amorphous Al2O3 covered by crystalline Ru3TiC4 was studied in ML-DFT (r2SCAN) (remark: a learned potential made the glass; this method failed a lab check), where its effective work function equals 4.28 eV. Within ML-DFT (r2SCAN), amorphous HfSiO4 covered by BiMg (remark: a learned potential made the glass; this method failed a lab check) is found to have an effective work function of 3.80 eV. amorphous HfSiO4 covered by crystalline Ti3YN4 was studied in ML-DFT (r2SCAN) (remark: a learned potential made the glass; this method failed a lab check), where its effective work function equals 3.79 eV. crystalline TiMo on amorphous Al2O3 was studied in ML-DFT (r2SCAN) (remark: a learned potential made the glass; this method failed a lab check), where its effective work function equals 4.00 eV. amorphous SiO2 covered by Ta3Ca was studied in ML-DFT (r2SCAN) (remark: a learned potential made the glass; this method failed a lab check), where its effective work function equals 3.02 eV. amorphous HfO2 covered by Si3Zr was studied in ML-DFT (r2SCAN) (remark: a learned potential made the glass; this method failed a lab check), where its effective work function equals 3.75 eV. amorphous ZrO2 covered by SnTl was studied in ML-DFT (r2SCAN) (remark: a learned potential made the glass; this method failed a lab check), where its effective work function equals 4.07 eV. amorphous Al2O3 covered by Ru3Sr was studied in ML-DFT (r2SCAN) (remark: a learned potential made the glass; this method failed a lab check), where its effective work function equals 3.31 eV. amorphous ZrO2 covered by Ir3La was studied in ML-DFT (r2SCAN) (remark: a learned potential made the glass; this method failed a lab check), where its effective work function equals 3.85 eV. Within ML-DFT (r2SCAN), amorphous HfO2 covered by AuSr (remark: a learned potential made the glass; this method failed a lab check) is found to have an effective work function of 3.32 eV. Within ML-DFT (r2SCAN), largely disordered W3La on amorphous ZrO2 with 7 O/nm² between them (remark: a learned potential made the glass; this method failed a lab check) is found to have an effective work function of 3.53 eV. Within ML-DFT (r2SCAN), amorphous Al2O3 covered by HfBe (remark: a learned potential made the glass; this method failed a lab check) is found to have an effective work function of 3.67 eV. amorphous HfSiO4 covered by crystalline Ti3ZrN4 was studied in ML-DFT (r2SCAN) (remark: a learned potential made the glass; this method failed a lab check), where its effective work function equals 3.84 eV. amorphous HfO2 covered by BaSb, with 2 O/nm² at the interface was studied in ML-DFT (r2SCAN) (remark: a learned potential made the glass; this method failed a lab check), where its effective work function equals 3.80 eV. Within ML-DFT (r2SCAN), amorphous SiO2 covered by Sc3Ir (remark: a learned potential made the glass; this method failed a lab check) is found to have an effective work function of 3.29 eV. amorphous ZrO2 covered by Cr3Zr was studied in ML-DFT (r2SCAN) (remark: a learned potential made the glass; this method failed a lab check), where its effective work function equals 3.82 eV.